crystal	theory	remark	work of separation [J/m²]
La (111) [Fm-3m]/Bi2Se3 (0001) [R-3m] interface	ML-r²SCAN+rVV10	this method failed a lab check	2.43